Crystal  Space group  Functional  Predicted E_gap [eV]
IAg3Ge4O12  Im-3  ML-DFT-HSE06  1.77
Ba2BiO  C2/m  ML-DFT-HSE06  0.23
Ca4Pa2BiSbO12  R3  ML-DFT-HSE06  3.63
Li4RhSbO6  C2  ML-DFT-HSE06  4.18